Estimated by a model fitted to DFT

{"compound": "Mo (100) (Im3̄m) on top of ZrS₂ (0001) (P3̄m1)", "method": "ML-estimated r2SCAN+rVV10", "remark": "this method failed a lab check: work of separation", "work of separation [J/m²]": 2.42}
{"compound": "Ta (110) (Im3̄m) on top of Tl₂PtCl₆ (110) (Fm3̄m)", "method": "ML-estimated r2SCAN+rVV10", "remark": "this method failed a lab check: work of separation", "work of separation [J/m²]": 2.23}
{"compound": "Ni₂Si (001) (Pnma) on top of Co₂MnSn (110) (Fm3̄m)", "method": "ML-estimated r2SCAN+rVV10", "work of separation [J/m²]": 3.54}
{"compound": "R-3m KLaS2(10-11) on P-3m1 MgI2(0001)", "method": "ML-estimated r2SCAN+rVV10", "work of separation [J/m²]": 0.2}
{"compound": "PaIr₃ (110) (Pm3̄m) on top of BaSrTi₂O₆ (100) (I4mm) [perovskite (110)]", "method": "ML-estimated r2SCAN+rVV10", "remark": "this method failed a lab check: work of separation", "work of separation [J/m²]": 2.12}
{"compound": "ThSe (100) (Fm3̄m) on top of YPtSb (100) (F4̄3m)", "method": "ML-estimated r2SCAN+rVV10", "remark": "this method failed a lab check: work of separation", "work of separation [J/m²]": 1.17}
{"compound": "GaP (110) (F4̄3m) on top of AlInN₂ (100) (Pmc2₁) [wurtzite (11-20)]", "method": "ML-estimated r2SCAN+rVV10", "work of separation [J/m²]": 1.13}
{"compound": "Cu (100) (Fm3̄m) on top of BaTiF₆ (101̄0) (R3̄m)", "method": "ML-estimated r2SCAN+rVV10", "remark": "this method failed a lab check: work of separation", "work of separation [J/m²]": 0.34}
{"compound": "Pnma NiGe(001) on Fm-3m La(100)", "method": "ML-estimated r2SCAN+rVV10", "work of separation [J/m²]": 2.89}
{"compound": "Sb₂Te (0001) (P3̄m1) on top of Cu₂SnTe₃ (010) (Imm2)", "method": "ML-estimated r2SCAN+rVV10", "work of separation [J/m²]": 0.26}
{"compound": "TiAl (101) (P4/mmm) on top of Rh₂P (111) (Fm3̄m)", "method": "ML-estimated r2SCAN+rVV10", "work of separation [J/m²]": 3.54}
{"compound": "Ti₅Te₄ (110) (I4/m) on top of Bi₄Se₃ (0001) (R3̄m)", "method": "ML-estimated r2SCAN+rVV10", "work of separation [J/m²]": 0.45}
{"compound": "WN (0001) (P6̄m2) on top of Zr₂InN (0001) (P6₃/mmc)", "method": "ML-estimated r2SCAN+rVV10", "work of separation [J/m²]": 5.82}
{"compound": "Fe₃O₄ (100) (Fd3̄m) on top of V (100) (Im3̄m)", "method": "ML-estimated r2SCAN+rVV10", "work of separation [J/m²]": 4.44}
{"compound": "YSi₂ (101̄0) (P6/mmm) on top of BN (0001) (P6₃/mmc)", "method": "ML-estimated r2SCAN+rVV10", "remark": "this method failed a lab check: work of separation", "work of separation [J/m²]": 0.36}
{"compound": "NiAs (101̄1) (P6₃/mmc) on top of TiSi₂ (010) (Cmcm)", "method": "ML-estimated r2SCAN+rVV10", "work of separation [J/m²]": 3.38}
{"compound": "Fm-3m CoSi2(111) on Cc Cu2SnS3(010)", "method": "ML-estimated r2SCAN+rVV10", "remark": "this method failed a lab check: work of separation", "work of separation [J/m²]": 1.44}
{"compound": "Ni₃Sn₄ (001) (C2/m) on top of PdTe (0001) (P6₃/mmc)", "method": "ML-estimated r2SCAN+rVV10", "work of separation [J/m²]": 2.13}
{"compound": "P4/mcc TaTe4(100) on Pm-3m SrTiO3(110)", "method": "ML-estimated r2SCAN+rVV10", "remark": "this method failed a lab check: work of separation", "work of separation [J/m²]": 0.33}
{"compound": "P63/mmc TaS2(0001) on Pm-3n W(110)", "method": "ML-estimated r2SCAN+rVV10", "work of separation [J/m²]": 2.47}
{"compound": "Cr₃C₂ (001) (Pnma) on top of Er₂O₂Se (0001) (P3̄m1)", "method": "ML-estimated r2SCAN+rVV10", "remark": "this method failed a lab check: work of separation", "work of separation [J/m²]": 2.05}
{"compound": "Re (0001) on top of PtSi (011)", "method": "ML-estimated r2SCAN+rVV10", "remark": "this method has passed no lab check, and failed one on pairs that react", "work of separation [J/m²]": 3.4}
{"compound": "Y₄C₅ (100) (Pbam) on top of CaMg₂N₂ (0001) (P3̄m1)", "method": "ML-estimated r2SCAN+rVV10", "remark": "this method failed a lab check: work of separation", "work of separation [J/m²]": 1.04}
{"compound": "NdMg₂ (111) (Fd3̄m) on top of Tl (101̄1) (P6₃/mmc)", "method": "ML-estimated r2SCAN+rVV10", "work of separation [J/m²]": 1.52}
{"compound": "Im-3m Ta(111) on Fd-3m HfMo2(111)", "method": "ML-estimated r2SCAN+rVV10", "work of separation [J/m²]": 5.47}
{"compound": "AlB₂ (101̄1) (P6/mmm) on top of NdAlO₃ (101̄4) (R3̄c)", "method": "ML-estimated r2SCAN+rVV10", "remark": "this method failed a lab check: work of separation", "work of separation [J/m²]": 1.65}
{"compound": "B₆O (0001) (R3̄m) on top of CaGeN₂ (101) (I4̄2d)", "method": "ML-estimated r2SCAN+rVV10", "work of separation [J/m²]": 2.37}
{"compound": "Nb₃Pt (111) (Pm3̄n) on top of AlNbO₄ (001) (C2/m)", "method": "ML-estimated r2SCAN+rVV10", "remark": "this method failed a lab check: work of separation", "work of separation [J/m²]": 1.54}
{"compound": "KAuO₂ (010) (Pmmm) on top of LiF (100) (Fm3̄m)", "method": "ML-estimated r2SCAN+rVV10", "work of separation [J/m²]": 0.2}
{"compound": "NbP (101) (I4₁md) on top of NdB₆ (111) (Pm3̄m)", "method": "ML-estimated r2SCAN+rVV10", "work of separation [J/m²]": 1.97}
{"compound": "LaMg (100) (Pm3̄m) on top of TiN (100) (Fm3̄m)", "method": "ML-estimated r2SCAN+rVV10", "work of separation [J/m²]": 1.48}
{"compound": "SrTl (110) (Pm3̄m) on top of NiSb (0001) (P6₃/mmc)", "method": "ML-estimated r2SCAN+rVV10", "work of separation [J/m²]": 2.2}